Estimates for ideal, clean interfaces

a cubic Co(111)/tetragonal PdS(001) junction was studied in ML-predicted r2SCAN+rVV10 (remark: this method failed a lab check: work of separation), where its work of separation W_sep equals 2.6 J m⁻².
I-42d CuInS2(101) on Cmcm KCuO2(010) was studied in ML-predicted r2SCAN+rVV10, where its work of separation W_sep equals 0.2 J m⁻².
Within ML-predicted r2SCAN+rVV10, a tetragonal BaCu2O2(001)/tetragonal AgLaOS(102) junction is found to have a work of separation W_sep of 1.3 J m⁻².
Within ML-predicted r2SCAN+rVV10, a cubic Mo(110)/cubic Na(110) junction is found to have a work of separation W_sep of 1.5 J m⁻².
Within ML-predicted r2SCAN+rVV10, a cubic Pt(110)/monoclinic TiS3(10-1) junction (remark: this method failed a lab check: work of separation) is found to have a work of separation W_sep of 2 J m⁻².
P4/mmm TiAl(101) on P63/mmc NiAs(10-10) was studied in ML-predicted r2SCAN+rVV10, where its work of separation W_sep equals 2.7 J m⁻².
Within ML-predicted r2SCAN+rVV10, Fm-3m Au(100) on Fm-3m Ni(110) is found to have a work of separation W_sep of 3.3 J m⁻².
Within ML-predicted r2SCAN+rVV10, a cubic ScF3(110)/cubic NaBr(110) junction is found to have a work of separation W_sep of 0.8 J m⁻².
Within ML-predicted r2SCAN+rVV10, a cubic AgBr(110)/cubic Cu3NbSe4(110) junction is found to have a work of separation W_sep of 0.8 J m⁻².
Within ML-predicted r2SCAN+rVV10, P-3m1 PtTe2(0001) on P213 CoSi(111) is found to have a work of separation W_sep of 1.7 J m⁻².
a cubic Cu(111)/orthorhombic ThSe2(001) junction was studied in ML-predicted r2SCAN+rVV10 (remark: this method failed a lab check: work of separation), where its work of separation W_sep equals 1.6 J m⁻².
Within ML-predicted r2SCAN+rVV10, a tetragonal Ba2Nb5O9(001)/orthorhombic Zr3AlN(021) junction is found to have a work of separation W_sep of 2.5 J m⁻².